Estimates from a network trained on simulations for known or invented materials (not simulated directly)

Calculations on C2H12GaN2O11As3 in Cc, no. 9 with ML-r2SCAN+rVV10 yield a formation energy of -0.99 eV/atom.

Calculations on Li on Mg's site in MgHgCd2Se4 in I-42m (in the growth that favours it most) with ML-r2SCAN+rVV10 with HSE06 band edges (remark: further charges may be stable) yield a formation energy with Fermi level in mid gap of 0.36 eV.

Calculations on LaPt/a-Al2O3, interfacial oxygen 2 nm⁻² with ML-DFT (r2SCAN) (remark: a learned potential made the glass) yield a unrelaxed work of separation of 2.67 J/m².

Calculations on paired Ag-on-In and In-on-Ag antisites in AgInS2 in I-42d, no. 122 (charge: 0) with ML-r2SCAN+rVV10 yield an energy to exchange two nearby atoms of 1.23 eV.